# Estimates from a network trained on simulations for possibly hypothetical materials (not first-principles results)

Q: What does ML-HSE06, of the electrons alone, at long wavelengths give for In2O9Y4 [#14]?
A: The refractive index n is 1.94.

Task: estimate the ML-HSE06 result for Ba4Nb2O15Ti3 [#166].
Answer: refractive index n 2.24

Q: What does ML-r2SCAN+rVV10 and HSE06 give for Br3CsSr [#62]?
A: The refractive index n is 1.649.

Q: What does ML-HSE06 give for NaO6PtSi2 [#8]?
A: The refractive index n is 1.89.

Q: What does ML-r2SCAN+U and HSE06 give for B4La2NiO10 [#14]?
A: The refractive index n is 1.89.

Q: What does ML-HSE06 give for AgClF6 [#148]?
A: The refractive index n is 1.89.

Task: estimate the ML-HSE06 result for MoO3 [#7].
Answer: refractive index n 2.23

Q: What does ML-HSE06, of the electrons alone, at long wavelengths give for AuBiSe2 [#33]?
A: The refractive index n is 3.36.